Properties predicted by machine learning for known or invented materials:

1. Fm-3m Cu(111) on Ibam Ba2ZnBi2(010): ML-r2SCAN+rVV10 (remark: this method failed a lab check) work of separation 1.25 J/m²
2. La10Si8O3 (10-10) deposited on molybdenum phosphide (10-10), coincidence cell 2: ML-r2SCAN+rVV10 (remark: this method failed a lab check) work of separation 2.40 J/m²
3. Y3Cu3MoAu3F2 [Pm]: ML-DFT (r2SCAN) bulk modulus 107 GPa
4. PtCaAs2 [Cmcm, no. 63], V_Ca^{0}, Ca-rich: ML-DFT (r2SCAN) defect formation energy 3.49 eV
5. Al6SnO11 [C2/m], at 300 K: ML-DFT (r2SCAN) isotopically pure lattice thermal conductivity 20.0 W/(m K)
6. dysprosium chloride (010) deposited on CaO2H2 (0001): ML-r2SCAN+rVV10 (remark: this method failed a lab check) work of separation 0.18 J/m²
7. Ba2TiSi5Ni4N10 [Imm2]: ML-r2SCANh estimated band gap 1.04 eV
8. glassy Zr0.67Te0.33: ML-DFT (r2SCAN) (remark: a learned potential made the glass; the modulus is about 15% above a fully relaxed glass's) Young's modulus 73 GPa
9. ordered Ba0.25Sr0.75ZrSe3 [Pm, no. 6]: ML-r2SCAN+rVV10 mean electron mass 0.51 electron masses
10. RhY7Cd4O16 [P2/c, no. 13]: ML-DFT (r2SCAN) shear modulus 44.8 GPa
11. 1L-WSi2N4/copper (111): ML-r2SCAN+rVV10 unrelaxed work of separation 0.45 J/m²
12. β-Al1.5Ga0.5O3/β-Al0.25In0.25Ga1.5O3, strained to β-Ga2O3 (001): an ML model of a dielectric-dependent hybrid with spin–orbit coupling (remark: this method failed a lab check) electron barrier from the first layer into the second -1.26 eV